1. ScPd3 contact to Si(001), with interfacial Pt: ML-r2SCAN with HSE06 band edges (remark: this method failed a lab check) n-type Schottky barrier height 0.55 eV